Estimates, from a fitted model

Columns: ML-estimated highest zone-centre phonon frequency [cm⁻¹]; ML-estimated linear thermal expansion coefficient [ppm/K]; ML-estimated thermal conductivity κ [W m⁻¹ K⁻¹]
SnC2S2As2: 1398 17.8 2.0
Te0.6Ir0.4: 195 10.2 13
NaP2O5: 1289 20.0 2.4
SmFe2Al2: 346 12.7 12
RbCuSe5 [Ibam]: 265 25.1 0.77
Ba2MgSO6: 962 15.0 3.0
Cs3SbS3: 334 28.3 0.55
GaSb0.04P0.96: 376 5.0 37
RbGe8: 264 15.9 8
HoNbTlSbO7: 856 7.0 1.3
CsLa(TeO4)2: 814 11.2 1.9
KSr4(BSb2)3: 797 17.3 1.5
Na8SiSe6 [R-3]: 413 28.7 1.0
Si0.9Sn0.1: 511 3.5 22
Ca2FeWO6: 801 10.5 2.4
Cu2Sn2Gd: 230 15.4 28